Rough figures, taken from calculations and perturbed at random

α-Al2O3, nearest-neighbor pair of interstitial H and Cl on the O site / approximate HSE06 (remark: a lower state of Cl_O–H_i(+3) may be missing) / +3/+2 level relative to the VBM 0.44 eV
monoclinic Ga2O3, Ga_i interstitial beside substitutional S on the O sublattice / approximate HSE06 (remark: at or just beyond a band edge in HSE06) / +1/-1 thermodynamic level (from VBM) 4.03 eV
Hf0.5Zr0.5O2 in hafnia's polar orthorhombic form, with Hf and Zr in alternate (001) planes, W_Hf-Y_Zr pair / approximate HSE06 / transition level above valence band (0/-1) 3.39 eV